Surrogate-model predictions

Task: estimate the ML-estimated r²SCAN+rVV10 result for F-43m InSb(111)A on R-3m Sr3P2O8(0001).
Answer: interfacial work of separation 0.52 J/m2

Q: What does ML-estimated r²SCAN+rVV10 give for Fm-3m LaP(100) on top of P-43n Ag3PO4(100)?
A: The interfacial work of separation is 1.85 J/m2.

Q: What does ML-estimated r²SCAN+rVV10 give for I-42d SiO2(001) on Pnma ScAlO3(100)?
A: The interfacial work of separation is 2.54 J/m2.

Task: estimate the ML-estimated r²SCAN+rVV10 result for Fm-3m LiH(100) on top of P-3m1 MgBe2N2(10-11).
Answer: interfacial work of separation 1.08 J/m2